Learned estimates of DFT results for materials that may not exist (not calculations)

Calculations on La2ZnO4 [C2/m] (at 300 K) with ML-r²SCAN yield a lattice thermal conductivity in 100 nm grains of 1.9 W/(m K).